Rough figures, taken from calculations and perturbed at random

approximate HSE06 predicts that the B_Si substitutional defect and O occupying one C site side by side in 4H-SiC has a complex binding energy for total charge +1 of 2.44 eV. approximate HSE06 gives the 1NN complex of the O vacancy with one H atom in an interstitial position in o-HfO2 in Pca21 (remark: the atom fills the vacancy) a E_B (neutral) of 2.62 eV.